# Machine-learning estimates for possibly hypothetical materials (not calculations)

Within ML-r²SCAN, the (101) NbTc₄Al₃ surface [I4/mcm, #140] is found to have a work function of 4.5 eV.
Ta(100) (Im-3m) grown on ThOSe(001) (P4/nmm) was studied in ML-r2SCAN+rVV10 (remark: this method failed a lab check), where its work of separation equals 1.7 J/m².
80MgO·20SiO₂ glass was studied in ML-r²SCAN (remark: a learned potential made the glass), where its predicted gap with tail states equals 3.7 eV.
the (01-15) Rh₄Ir₂CoSn surface [R-3m, #166] was studied in ML-r²SCAN, where its surface energy equals 2.0 J/m².